Output of a DFT surrogate for real and hypothetical materials (not simulated directly):

Q: What does ML-r2SCAN+rVV10 give for Imma Zn₂SnO₄ (001) [spinel (100)] on a Pnnm PtO₂ (010) substrate?
A: The shortest interfacial contact distance is 1.93 Å.

Task: estimate the ML-r2SCAN result for LiLaMgB2C (I4/mmm).
Answer: elastic constant C66 89.7 GPa

Q: What does ML-r2SCAN+rVV10 give for KTlB₂Cl₈ (R3̄)?
A: The m_e* (DOS) is 3.3 mₑ.

Task: estimate the ML-r2SCAN result for SrCa4Cu3S8O32 (P-1).
Answer: estimated a_V (lowest direct gap) -0.01 eV

Q: What does ML-r2SCAN give for ZnCN₂ (I4̄2d)?
A: The hole-polaron binding energy E_b is 211 meV.

Q: What does ML-r2SCAN give for SrCaYbPt₉ (Amm2)?
A: The R(450 nm) is 56.1 %.

Task: estimate the ML-r2SCAN result for Pd₂SnSb (P6̄m2).
Answer: elastic constant C11 149 GPa

Task: estimate the ML-r2SCAN+U shifted to the HSE06 gap result for Fe₂PbF₈ (I4̄2m).
Answer: α_direct at λ = 589 nm 0.0 per μm

Q: What does ML-HSE06 give for Mn3SnO8 (Pmmm)?
A: The density is 5.75 g/cm3.

Task: estimate the ML-r2SCAN result for Sc3AlN4 (Cm) (at 300 K).
Answer: constant-volume heat capacity 2.36 MJ/(m³ K)

Task: estimate the ML-r2SCAN with HSE06's shift result for amorphous (TiO₂)₀.₆₉₄(La₂O₃)₀.₁₅₆(BaO)₀.₁₅ (remark: a learned potential made the glass; this method failed a lab check).
Answer: refractive index n at λ = 633 nm 2.148

Task: estimate the ML-r2SCAN+SOC result for CsF₄ (P2₁/c).
Answer: conduction-band spin splitting 0.0 meV